Estimated by a model fitted to DFT

4H-SiC (P63mc), Be on C's site next to vanadium (V, which isn't a vacancy) on C's site / surrogate HSE06 (remark: shallow levels aren't counted) / transition level ε(-/2-) measured from the VBM 2.9 eV
monoclinic HfO2 (P21/c), P on O's site next to interstitial N / surrogate HSE06 (remark: shallow levels aren't counted) / transition level ε(4+/2+) measured from the VBM 2.25 eV